# Properties predicted by machine learning for known or invented materials (not calculations)

Na5MnO4 in No. 31 was studied in ML-r2SCAN+U, where its predicted least direct gap slope with log volume equals -0.98 eV.
Within ML-r2SCAN meta-GGA, MoOF4 in No. 79 is found to have a predicted least direct gap slope with log volume of 0.66 eV.
Within ML-r2SCAN meta-GGA, ErGdIn2O6 in No. 147 (remark: 4f levels left out) is found to have a predicted least direct gap slope with log volume of -3.99 eV.
Ba3BCNCl2 in No. 62 was studied in ML-r2SCAN meta-GGA, where its predicted least direct gap slope with log volume equals 1.63 eV.
CaIn2Se4 in No. 97 was studied in ML-r2SCAN+rVV10, where its predicted least direct gap slope with log volume equals -0.45 eV.
Sr5V3O12Cl in P63/m was studied in ML-r2SCAN meta-GGA, where its predicted least direct gap slope with log volume equals -0.62 eV.
Within ML-r2SCAN+rVV10, GeSeS in No. 52 is found to have a predicted least direct gap slope with log volume of 1.53 eV.
Within ML-r2SCAN+U, Pt3(P2O7)2 in No. 2 is found to have a predicted least direct gap slope with log volume of -0.47 eV.
Ba5Te4S in Immm was studied in ML-r2SCAN+rVV10, where its predicted least direct gap slope with log volume equals 1.98 eV.
Within ML-r2SCAN+rVV10, Ba2S3 in No. 11 is found to have a predicted least direct gap slope with log volume of 1.07 eV.
Ba3Sr3Si2PdO12 in No. 99 was studied in ML-r2SCAN meta-GGA, where its predicted least direct gap slope with log volume equals -1.17 eV.
BiCu3Mo4S12 in Im-3 was studied in ML-r2SCAN+U, where its predicted least direct gap slope with log volume equals 0.22 eV.
MgVBr4 in No. 10 was studied in ML-r2SCAN+U+rVV10, where its predicted least direct gap slope with log volume equals 0.50 eV.
Within ML-r2SCAN meta-GGA, Ba2Mg(BO3)2 in No. 12 is found to have a predicted least direct gap slope with log volume of -2.59 eV.
SbOF in No. 70 was studied in ML-r2SCAN meta-GGA, where its predicted least direct gap slope with log volume equals 1.15 eV.
CoTi4(PO4)6 in No. 148 was studied in ML-r2SCAN+U, where its predicted least direct gap slope with log volume equals -2.40 eV.
LiCo5SO6F7 in No. 3 was studied in ML-r2SCAN+U, where its predicted least direct gap slope with log volume equals 1.01 eV.
Within ML-r2SCAN meta-GGA, SrCOS2 in No. 19 is found to have a predicted least direct gap slope with log volume of 2.05 eV.
Within ML-r2SCAN+U, Y3RuO6 in No. 36 is found to have a predicted least direct gap slope with log volume of 1.02 eV.
Within ML-r2SCAN+rVV10, Ba3Sr9As6P2 in P2/c is found to have a predicted least direct gap slope with log volume of 0.57 eV.
Ba3GaO4F in No. 62 was studied in ML-r2SCAN meta-GGA, where its predicted least direct gap slope with log volume equals -5.22 eV.
Within ML-r2SCAN meta-GGA, PbAgAsS3 in No. 31 is found to have a predicted least direct gap slope with log volume of 1.24 eV.
Within ML-r2SCAN meta-GGA, Gd2SiO5 in No. 14 is found to have a predicted least direct gap slope with log volume of -3.00 eV.
Within ML-r2SCAN meta-GGA, Ti2Mn2CoRhGe2 in P-4m2 is found to have a predicted least direct gap slope with log volume of -0.40 eV.
Within ML-r2SCAN meta-GGA, Rb4Pb3Sn in No. 82 is found to have a predicted least direct gap slope with log volume of -0.28 eV.
Within ML-r2SCAN+rVV10, Tb6RhBr10 in P-1 (remark: 4f levels left out) is found to have a predicted least direct gap slope with log volume of 1.02 eV.
Within ML-r2SCAN meta-GGA, GaTa3N6 in No. 148 is found to have a predicted least direct gap slope with log volume of -0.80 eV.
LiHoSiO4 in No. 62 was studied in ML-r2SCAN meta-GGA (remark: 4f levels left out), where its predicted least direct gap slope with log volume equals -4.83 eV.
Sr2PaPdF11 in No. 11 was studied in ML-r2SCAN meta-GGA, where its predicted least direct gap slope with log volume equals 0.08 eV.
Within ML-r2SCAN meta-GGA, Zn3Pt3S16 in No. 26 is found to have a predicted least direct gap slope with log volume of 1.31 eV.
Nb2PSe10 in P21212 was studied in ML-r2SCAN+rVV10, where its predicted least direct gap slope with log volume equals 1.43 eV.
Sr4Zn3F14 in No. 189 was studied in ML-r2SCAN meta-GGA, where its predicted least direct gap slope with log volume equals -3.28 eV.